Estimated by a model fitted to DFT

ML-r2SCAN+rVV10 gives VH₂(111) deposited on Mg₄Nb₂O₉(0001) (remark: this method failed a lab check: work of separation) a work of interfacial separation of 1.65 J m⁻².

ML-r2SCAN+rVV10 predicts that CaNb₂O₄(100) deposited on CdSnP₂(100) has a work of interfacial separation of 1.23 J m⁻².

ML-r2SCAN+rVV10 gives MnGa(001) deposited on Pt₂Si₃(101̄0) a work of interfacial separation of 3.15 J m⁻².

ML-r2SCAN+rVV10 predicts that the CrB-structured NbB(010)/Pt(111) interface (remark: this method has passed no lab check, and failed one on pairs that react) has a work of separation (WoS) of 5.46 J m⁻².

ML-r2SCAN+rVV10 gives Ge(110) deposited on CoCr₂O₄(110) a work of interfacial separation of 1.59 J m⁻².

ML-r2SCAN+rVV10 gives P-6m2 MoC(11-20) on Cmcm Ta3N5(001) (remark: this method failed a lab check: work of separation) a work of interfacial separation of 3.42 J m⁻².

ML-r2SCAN+rVV10 predicts that the TiSi₂(111) (C54 type)/AgMg(110) interface (remark: this method has passed no lab check, and failed one on pairs that react) has a work of separation (WoS) of 1.61 J m⁻².

ML-r2SCAN+rVV10 gives SrGa₄(112) deposited on Na(100) a work of interfacial separation of 0.79 J m⁻².